# Output of a DFT surrogate for real and hypothetical materials

Calculations on oxygen vacancy (V(O)) diffusion in PTO (space group #38) (ion charge: -2, path: the easiest) with ML-r²SCAN on a learned potential's paths yield a migration barrier Em of 0.5 eV.
Calculations on O migration by the vacancy mechanism in GeW2O7 (space group P21/c) (charge: -2, path: the easiest) with ML-HSE06 on a learned potential's paths yield a migration barrier Em of 0.9 eV.
Calculations on tin interstitial migration in LiScSn (space group #216) (ion charge: 2, path: the easiest) with ML-r²SCAN+rVV10 on a learned potential's paths yield a migration barrier Em of 0.8 eV.
Calculations on boron vacancy (V(B)) diffusion in CsZnBP2O8 (space group #2) (ion charge: 1, path: the easiest) with ML-HSE06 on a learned potential's paths yield a migration barrier Em of 1.8 eV.
Calculations on bismuth vacancy (V(Bi)) diffusion in RbK3Na2Bi2 (space group #156) (ion charge: -3, path: the easiest) with ML-r²SCAN+rVV10 on a learned potential's paths yield a migration barrier Em of 1.3 eV.
Calculations on carbon vacancy (V(C)) diffusion in WC-type technetium carbide (path: the easiest) with ML-r²SCAN on a learned potential's paths yield a migration barrier Em of 2.7 eV.
With ML-r²SCAN+U on a learned potential's paths, we obtain for O migration by the vacancy mechanism in NiTiO3 (space group Pnma) (charge: -2, path: the easiest) a migration barrier Em of 0.8 eV.
With ML-r²SCAN on a learned potential's paths, we obtain for bismuth interstitial migration in Cs3InBiAs (space group #46) (ion charge: 2, path: the easiest) a migration barrier Em of 0.4 eV.